# Learned estimates of DFT results for possibly hypothetical materials (not first-principles results)

FrNiIrCl$_{6}$ in P312 was studied in ML-r2SCAN+U+rVV10, where its effective mass of electrons equals 17 m_e.

Within ML-r2SCAN+U, NaMnCrF$_{6}$ in P321 (at 300 kelvin) is found to have an isotope-pure lattice thermal conductivity (LTC) of 2.1 W/m-K.

ErAu on CdZnTe2(001) was studied in ML-r2SCAN with HSE06 band edges (remark: this method failed a lab check; 4f levels left out), where its n-type Schottky barrier height equals 0.3 eV.

Ga$_{2}$FeCuSe$_{5}$(101) surface in P-1 was studied in ML-r2SCAN+rVV10, where its γ$_{surf}$ equals 0.4 J/m².

HfPtPb in F-43m was studied in ML-r2SCAN, where its high-frequency dielectric constant equals 18.

Ni$_{2}$IrZn$_{8}$(001) surface in C2/m was studied in ML-r2SCAN, where its E$_{vac}$ − E$_{F}$ equals 4.3 eV.

Within ML-r2SCAN+rVV10, C10I6Br2 in P42/mnm is found to have an effective mass (holes) of 1.6 m_e.

Within ML-r2SCAN, BIr$_{2}$Al$_{9}$(0001) surface in P6$_{3}$/mmc is found to have an E$_{ad}$ of H using r²SCAN of -0.6 eV.

Within ML-r2SCAN, Gd$_{2}$Ag$_{2}$O$_{2}$TeSe in P4mm is found to have an effective mass of electrons of 0.3 m_e.

Within ML-r2SCAN+rVV10, C7H6FNB5 in P21 is found to have an effective mass (holes) of 6 m_e.

Within ML-r2SCAN+rVV10, SrY$_{2}$Si$_{3}$O$_{10}$ in R3m is found to have an effective mass of electrons of 0.5 m_e.

Ca$_{3}$As(100) surface in Pnma was studied in ML-RPBE, where its DFT (RPBE) adsorption energy for H* equals -0.9 eV.

Within ML-r2SCAN, Y$_{4}$PtGe$_{8}$ in Pmm2 is found to have a predicted VBM–CBM gap of 0.0 eV.

Ce$_{9}$Te$_{2}$SeI$_{7}$Cl$_{14}$ in C2 was studied in ML-HSE06, where its predicted VBM–CBM gap equals 3.2 eV.

Within ML-r2SCAN, glassy Y$_{0.4}$Hf$_{0.4}$Al$_{0.12}$Ti$_{0.08}$O$_{x}$ (remark: a learned potential made the glass) is found to have a dielectric constant κ (static) of 19.

Within ML-r2SCAN and r2SCAN+rVV10, AuGaGeS$_{4}$ in I-4 is found to have a static ε$_{r}$ of 10.

CsBiSb4 in P4/nbm was studied in ML-r2SCAN, where its electronic part of the relative permittivity at the r²SCAN level equals 14.

Within ML-HSE06, C$_{11}$H$_{10}$Cl$_{2}$AgIN$_{2}$S$_{2}$ in P-1 is found to have a predicted VBM–CBM gap of 3.2 eV.

the TaS$_{2}$–WSi$_{2}$N$_{4}$ monolayer interface was studied in ML-r2SCAN+rVV10, where its work per unit area to rigidly separate the interface equals 0.3 J/m².

Mg$_{7}$MoSi$_{8}$Sb$_{16}$(120) surface in P-4 was studied in ML-r2SCAN+rVV10, where its γ$_{surf}$ equals 0.7 J/m².

the junction between In$_{0.875}$Ga$_{0.125}$Sb and MgSe$_{0.3125}$Te$_{0.6875}$, coherently strained to (110)-oriented InSb was studied in ML-HSE06 + spin-orbit coupling (remark: this method failed a lab check), where its VBO (In$_{0.875}$Ga$_{0.125}$Sb − MgSe$_{0.3125}$Te$_{0.6875}$) equals 1.5 eV.

Within ML-HSE06 + spin-orbit coupling, the junction between Ge and Si$_{0.0625}$Ge$_{0.90625}$Sn$_{0.03125}$, coherently strained to (001)-oriented GaAs$_{0.8125}$P$_{0.1875}$ (remark: this method failed a lab check) is found to have a VBO (Ge − Si$_{0.0625}$Ge$_{0.90625}$Sn$_{0.03125}$) of 0.0 eV.

Within ML-r2SCAN, C$_{32}$H$_{36}$N$_{2}$ in P-1 is found to have a high-frequency dielectric constant of 3.0.

Within ML-r2SCAN+rVV10, glassy Sn$_{0.6}$Ca$_{0.4}$O$_{x}$ (remark: a learned potential made the glass) is found to have an energy of formation of -2.2 eV per atom.